# Predictions of a model fitted to DFT for materials that may not exist (not first-principles results)

ML-r²SCAN+rVV10 with HSE06 band edges predicts that monolayer GaTe on a CoSi2(111) electrode (remark: this method failed a lab check) has an Ec − EF at the interface of 1.27 eV.